Estimates, from a fitted model

# ML-estimated band gap energy [eV]; ML-estimated volume per atom [Å³ per atom]; ML-estimated dielectric constant; ML-estimated Debye temperature [K]; ML-estimated heat of formation [eV/atom]
YBS3 is 2.90 19.4 13 350 -1.46
Sn0.94B0.06O2 is 3.90 11.7 13 540 -2.00
YbMn2Bi2 is 0.18 28 20 170 -0.36
Rb4Bi2CdCl12 is 3.14 31 12 160 -1.62
Cd2HfMoO6 is 1.73 12.3 26 390 -2.28
Zn0.02Cd0.98Te is 1.51 33 10 160 -0.51
Ba6Ta4Cu2SiO20 is 2.75 13.8 22 370 -3.07
In1.61Ga0.39HgSe4 is 1.51 27 13 180 -0.56
K3Ta2SbSe11 is 1.55 29 13 150 -0.80
Ge0.47TePb0.53 is 0.49 31 37 150 -0.28
Lu2MgMnO6 is 2.37 10.8 17 460 -3.17
GeAs4Te4 is 0.62 26 120 200 -0.08
ZnSc2S3.29Se0.71 is 1.89 21 14 340 -1.80
C0.97Li2O3Rb0.03 is 7.39 9.9 5.8 520 -2.11
SbH3CO3F6 is 5.55 12.0 4.3 230 -1.75
Ge0.59Sn0.41Te is 0.47 29 42 180 -0.26
Sr2MgTeO6 is 4.29 12.4 14 510 -2.66
Na2In2Ge0.95Si0.05Se6 is 2.48 28 9 170 -0.79
NaYbCdS3 is 2.65 23 12 240 -1.55
Fm-3m Cs1.2Rb0.8PtI6 is 1.26 41 7.4 100 -0.89
CaLi2SnS4 is 2.99 21 12 300 -1.39
Sr2.4Ca1.6MgSi2N6 (Fddd, No. 70) is 3.26 14.6 16 480 -1.27
RbAlTe3O8 is 4.05 16.4 14 270 -1.74
Ni0.92Cr0.08Cl2 (R-3m, No. 166) is 3.06 21 5.2 230 -1.07
CuP0.3Bi0.7Te2 is 0.38 28 30 170 -0.15
Sr3In2(PO4)4 is 4.35 12.9 9 420 -2.81
Cu2Cd0.51Mg0.49GeS4 is 2.10 19.6 9 310 -0.62
Bi2Te1.55Se1.45 is 0.22 31 100 170 -0.22
Bi2.7Er0.3O7Sb is 2.93 14.6 39 290 -1.56
HfS1.68Te0.32 is 1.12 24 28 220 -1.65
Cd0.04Co0.96I is 1.45 26 9 150 -0.21
Ba3Sr8Cu6Br6O14 is 1.69 18.2 11 300 -2.28